Machine-learning estimates for possibly hypothetical materials (not calculations)

ML-r²SCAN+rVV10 predicts that monolayer SnO/HfTe2 has a work of adhesion W_adh for rigid separation of 0.20 J/m².
ML-r²SCAN+rVV10 gives monolayer MoSe2/Hf(0001) a work of adhesion W_adh for rigid separation of 2.11 J/m².
ML-r²SCAN+rVV10 gives monolayer antimonene/ZrSiS a work of adhesion W_adh for rigid separation of 0.29 J/m².
ML-r²SCAN+rVV10 predicts that monolayer MoSSe (S side down)/TaN(100) has a work of adhesion W_adh for rigid separation of 1.75 J/m².
ML-r²SCAN+rVV10 predicts that monolayer SnSe/Cr(100) has a work of adhesion W_adh for rigid separation of 4.53 J/m².
ML-r²SCAN+rVV10 gives monolayer WSSe (S side down)/PdBi2 a work of adhesion W_adh for rigid separation of 0.35 J/m².
ML-r²SCAN+rVV10 predicts that monolayer antimonene on Cr(110) has a work of adhesion W_adh for rigid separation of 1.81 J/m².
ML-r²SCAN+rVV10 predicts that monolayer MoSi2N4/HfN(100) has a work of adhesion W_adh for rigid separation of 0.83 J/m².
ML-r²SCAN+rVV10 gives monolayer GeS/NbSe2 a work of adhesion W_adh for rigid separation of 0.34 J/m².
ML-r²SCAN+rVV10 gives monolayer BiOI/Ag(110) a work of adhesion W_adh for rigid separation of 0.52 J/m².
ML-r²SCAN+rVV10 predicts that monolayer TiS3/Zn(0001) has a work of adhesion W_adh for rigid separation of 0.50 J/m².
ML-r²SCAN+rVV10 predicts that monolayer PtTe2 on Ni(100) has a work of adhesion W_adh for rigid separation of 1.89 J/m².
ML-r²SCAN+rVV10 predicts that monolayer MoTe2/Pb(110) has a work of adhesion W_adh for rigid separation of 0.43 J/m².
ML-r²SCAN+rVV10 gives monolayer PtSe2/Pd(100) a work of adhesion W_adh for rigid separation of 1.79 J/m².
ML-r²SCAN+rVV10 gives monolayer ZrNCl on Rh(100) a work of adhesion W_adh for rigid separation of 0.54 J/m².
ML-r²SCAN+rVV10 gives monolayer HfSe2 on TaS2 a work of adhesion W_adh for rigid separation of 0.26 J/m².